Neural-network predictions for known or invented materials:

formula  symmetry  method  electron effective mass along c [mₑ]
Rb2SeOF4  Cmcm  ML-r2SCAN  4
CuMg2InSe4  Pmn21  ML-r2SCAN  0.16
Na6OsO6  R-3  ML-r2SCAN  10
LuCrSeO6  P-31c  ML-r²SCAN+U  2.1
KZn(SO4)F  Pnma  ML-r2SCAN  0.5
Ba3LaScSe6  R-3c  ML-r²SCAN+rVV10  1.0
LiTlSe2  I-42d  ML-r²SCAN+rVV10  0.22
Cs4Pt2W3SeO12  R3m  ML-r2SCAN  6
SrAlSb2  C2/c  ML-r²SCAN+rVV10  0.4
SrAl4Te7  Pmn21  ML-r2SCAN  0.8
KTlNpCl6  P-31c  ML-r²SCAN+rVV10  32
Cs2CuRuBr6  P-3m1  ML-r²SCAN+U+rVV10  8
HgIn14Se14  R3  ML-r²SCAN+rVV10  0.24
Ti2Fe4GaAs  P4/mmm  ML-r²SCAN+rVV10  2.4
EuYMnSn2O7  P-1  ML-r²SCAN+U  0.4
CuAsCl  R-3m  ML-r²SCAN+rVV10  0.7
Mg2CdO3  Cc  ML-r2SCAN  0.3
RbCoBeS2  Cmme  ML-r2SCAN  1.6
HoBO3  R-3c  ML-r2SCAN  0.7
Cu3MoO6  R-3  ML-r2SCAN  7
Cs2GeAs2O6  P-3m1  ML-r2SCAN  1.3
Sc6MnSi2S14  P3  ML-r2SCAN  1.5
RhIr(BO3)2  R-3  ML-r2SCAN  2.7
SrCaMgZnSe4  P-1  ML-r²SCAN+rVV10  0.4
RaLa2H8  Immm  ML-r2SCAN  1.1
CaTiN2  Pna21  ML-r2SCAN  1.0
AgCd2GaS4  I-42m  ML-r2SCAN  0.17
YSb15O24  Pm  ML-r2SCAN  2.4
Ba3V6O17(O2)  P1  ML-r2SCAN  17
CaCrSn(PO4)3  P21/c  ML-r²SCAN+U  5
Li2ZnO2  P-3m1  ML-r2SCAN  0.4
RbN3  I4/mcm  ML-r2SCAN  1.8